TiPtGe in F-43m, Er on Ge's site, in the growth that favours it most
functional: ML-r²SCAN with HSE06 band edges
remark: further charges may be stable
formation energy (charge +1, Fermi level at VBM): 2.77 eV